crystal, space group, method, remark, result
CaFe2SnS3O3, No. 25, ML-r²SCAN, -, estimated band gap 0.59 eV
TmPtIn (11-21) surface, No. 189, ML-r²SCAN, -, r²SCAN ΔE_ads(H) -0.55 eV
Cu3Sn(100) (Pmmn)/GaSb(110) (F-43m) interface, -, ML-r²SCAN+rVV10, this method failed a lab check, work of separation W_sep 1.07 J m-2
YFe2Si2 (100) surface, No. 139, ML-RPBE, -, RPBE ΔE_ads(*S) -2.28 eV
Sr(111)/BiOCl(001) interface, -, ML-r²SCAN+rVV10, this method failed a lab check, work of separation W_sep 1.06 J m-2
glassy Al0.59Ta0.26Hf0.15Ox, -, ML-r²SCAN+rVV10, a learned potential made the glass, energy of formation ΔEf -3.24 eV atom⁻¹
Ti8MnCo2Ir3Pd6, No. 129, ML-r²SCAN, -, shear modulus 69 GPa
MgMn3Co2Au, No. 63, ML-r²SCAN, -, estimated band gap 0.00 eV